Machine-learning estimates, not calculations

When Ge substituting for C neighboring O substituting for C in 4H-SiC is calculated with ML-predicted DFT-HSE06, the pair binding energy for (Ge_C–O_C)^{0} from Ge_C^{0} + O_C^{0} (positive if bound) is 0.92 eV.

We ran ML-DFT-HSE06 on Te substituting for O neighboring Y substituting for Hf in monoclinic HfO2 in No. 14 and found that its pair binding energy for (Te_O–Y_Hf)^{+1} from Te_O^{+2} + Y_Hf^{-1} (positive if bound) is 0.89 eV.

When N substituting for S neighboring a Ni interstitial defect in 2H-MoS2 is calculated with ML-DFT-HSE06 (remark: shallow levels aren't counted), the ε(0/−1) − Ev is 1.19 eV.

We ran ML-DFT-HSE06 on interstitial Zn diffusion in zinc-blende AlAs in No. 216 (q=+2) and found that its migration barrier is 0.55 eV.

We ran ML-DFT-r2SCAN on interstitial Zn diffusion in monoclinic ZrO2 in No. 14 (q=0) and found that its migration barrier is 2.23 eV.

When Si substituting for Ga neighboring a vacancy on the N sublattice in hexagonal GaN is calculated with estimated DFT-HSE06, the pair binding energy for EF = Ev + Eg/2 (positive if bound) is -0.93 eV.

When S substituting for As neighboring W substituting for Ga in CuAu-I ordered InGaAs2 in No. 115 (ordered alloy) is calculated with surrogate DFT-HSE06, the pair binding energy for neutral defects (positive if bound) is 0.07 eV.

We ran ML-DFT-r2SCAN on interstitial C diffusion in α-quartz SiO2 in No. 154 (q=+2) and found that its migration barrier is 1.58 eV.

We ran surrogate DFT-HSE06 on Li substituting for Ga neighboring Ta substituting for Ga in ZB GaAs (remark: shallow levels aren't counted) and found that its ε(0/−1) − Ev is 1.12 eV.

We ran surrogate DFT-HSE06 on Ga substituting for Sn neighboring Nb substituting for Sn in alpha-SnO in No. 129 and found that its pair binding energy for EF = Ev + Eg/2 (positive if bound) is 0.3 eV.

We ran estimated DFT-HSE06 on Ga substituting for Ge neighboring Se substituting for O in quartz-type GeO2 (remark: shallow levels aren't counted) and found that its ε(+3/+1) − Ev is 1.04 eV.

We ran ML-predicted DFT-r2SCAN on La migration by the vacancy mechanism in Si in Fd-3m (diamond-cubic, on Si's site, paired with a vacancy of Si, charge 0) and found that its migration barrier is 2.68 eV.

We ran ML-DFT-r2SCAN on the C–vacancy pair moving on the P sublattice in zinc-blende GaP in No. 216 (q=+2) and found that its migration barrier is 2.41 eV.

When Sc substituting for Hf neighboring a vacancy on the Hf sublattice in HfZrO4 (hafnium zirconium oxide) in No. 7 (ordered alloy) is calculated with surrogate DFT-HSE06, the pair binding energy for neutral defects (positive if bound) is 0.74 eV.

We ran estimated DFT-HSE06 on a vacancy of Ge next to interstitial Li in zinc-blende SiGe in F-43m (an ordered alloy) and found that its pair binding energy for neutral defects (positive if bound) is 1.61 eV.

We ran surrogate DFT-r2SCAN on interstitial Sn diffusion in bulk 2H-WSe2 in No. 194 (q=+1) and found that its migration barrier is 1.37 eV.